These calculated values have been blurred a little, so none is exact.

For the MoS₂(0001) [P6₃/mmc]/WSe₂(0001) [P6₃/mmc] heterojunction, we find the approximate r²SCAN+rVV10 with HSE06 band edges valence band offset E_v(MoS₂) − E_v(WSe₂) to be about -0.3 eV.
Checked the approximate HSE06 charge-state transition level (1-/1+) under the CBM for Si on Ga's site next to a vacancy of In in InGaZnO4 (P2/m, an ordered alloy) (remark: Si_Ga–v_In(+1) can rearrange into a lower defect; the host may rearrange around Si_Ga–v_In(+1); Si_Ga–v_In can rearrange into a lower defect) and got about 1.54 eV.
For GaSe/BiI₃ bilayer (remark: this method failed a lab check: barrier for holes), we find the approximate r²SCAN+rVV10 with HSE06 band edges valence band offset E_v(BiI₃) − E_v(GaSe) to be -0.11 eV.
Q: What is the approximate PBE0 binding energy E_b for Ge(Y)[1+] + Hf(Y)[1+] ⇌ (Ge(Y)–Hf(Y))[2+] (positive = bound) for Ge on Y's site next to Hf on Y's site in cubic Y2O3 (Ia-3)? A: about -0.17 eV.
The entry for the junction between La₀.₅Y₀.₅ScO₃ and La₀.₅Y₀.₅Al₀.₇₅Lu₀.₂₅O₃, coherently strained to (001)-oriented SrTiO₃ (remark: this method failed a lab check: barrier for electrons) records the approximate dielectric-dependent hybrid+SOC conduction band offset E_c(La₀.₅Y₀.₅Al₀.₇₅Lu₀.₂₅O₃) − E_c(La₀.₅Y₀.₅ScO₃) as 0.42 eV.
Approximate HSE06+SOC | the junction between In₀.₃₁₂₅Al₀.₆₈₇₅N and GaN, coherently strained to (101̄0)-oriented GaN (remark: this method failed a lab check: barrier for holes) | valence band offset E_v(In₀.₃₁₂₅Al₀.₆₈₇₅N) − E_v(GaN) | about -0.08 eV
Q: What is the approximate r²SCAN+rVV10 with HSE06 band edges valence band offset E_v(WSe₂) − E_v(Mo₀.₂₅W₀.₇₅S₂) for Mo₀.₂₅W₀.₇₅S₂/WSe₂ bilayer (remark: this method failed a lab check: barrier for holes)? A: 0.43 eV.
Result for an Y vacancy next to an Al substitutional on Y (VY–AlY) in cubic yttrium sesquioxide (remark: the host may rearrange around Al_Y–v_Y(-1)), approximate r2SCAN level, charge-state transition level (3-/1-) referenced to the VBM: 1.00 eV.
Approximate HSE06 puts the binding energy E_b for neutral pair from neutral constituents (positive = bound) for a P substitutional on Si next to a Ga substitutional on Si (PSi–GaSi) in 4H-carborundum (#186) at 3.19 eV.
The predicted free energy of solute segregation to grain boundaries for Os solute in W at 750 K, using approximate r2SCAN, is -1.18 eV.
In approximate r2SCAN, the highest transition state energy for dopant hopping associated with diffusion of Ga-site Ge via Ga vacancies in wurtzite gallium mononitride (-2 charge state) is about 2.07 eV.
For reference, the approximate r²SCAN (VASP, relaxed) electron SBH shift for substitutional S on the Ge site coordinated by 5 Ti and 1 Ge (site 1) in an amorphous Ti₀.₅₀(Si,Ge)0.50 contact layer on Si₀.₅Ge₀.₅ (sample 13) is 0.23 eV.
The value we adopt for the approximate r2SCAN binding energy E_b for Ag(Zn)[1-] + V(Zn)[2-] ⇌ (Ag(Zn)–V(Zn))[3-] (positive = bound) of a Zn vacancy next to an Ag substitutional on Zn (VZn–AgZn) in wurtzite zinc monoxide is -0.72 eV.
